Estimates, from a fitted model

# ML-estimated band gap [electron volts]; ML-estimated bulk modulus [GPa]; ML-estimated shear modulus [GPa]
Ce3GaCrS7, 1.6 62 29
NaInS0.7Se1.3, 2.6 42.2 24
PtSeS, 0.9 49.6 32
Mg2DyGaSe5, 2.3 52 25
CuGa0.91In0.09Te2 (I-42d), 1.3 49.6 25
Pb0.1Ba0.9O, 3.5 74 34
Rb2SnBr1.11Cl4.89, 3.9 12.6 6.8
Al0.87B0.13N, 5.8 214 130
Na2Zr3Si3RuO15, 2.8 131 60
K0.32Na3.68Re6S11, 1.2 45.1 21
EuBi2Br0.98Cl0.02O4, 2.0 71 34
Ba0.8Sr0.2O, 4.1 78 39
CaGa4SrO8, 4.8 91 43
K4Cd0.3Zn0.7P2 (R-3m), 1.5 19.1 9
Al0.21In0.79P, 1.9 74 36
Mg0.99Ca0.08Ga1.94O4, 5.3 178 90
Cs2SnBr4Cl2 (Fm-3m, No. 225), 3.3 10.5 5.6
Li0.1Na0.9NbS3, 1.4 40.9 17
Sr2ZnV2O8, 3.3 80 35
Ba2.85Sr0.15Ga2N4, 2.1 80 37
SrV2SO8, 2.1 56 33
Be0.15Mn0.85O (P42/mnm), 3.7 140 52
Rb2ZnGe3Te8, 1.1 16.8 9
Ag2Sn2TeCl4, 2.3 25.5 10
Sb2Se2.28S0.72, 1.2 29.0 15
Li2Ga2GeTe6, 1.1 25.3 13
Y3Ag3As4, 0.62 83 43
AgAl4.75In0.25Se8, 2.6 41.5 20
Rb4Cu0.7Ni0.3Si2O7, 2.8 48.6 21
Li0.77Ag0.23GaSe2, 2.5 42.3 19
Si0.97Ge0.03, 1.1 94 62
CsCu3.96Fe0.04O3, 1.6 35.6 13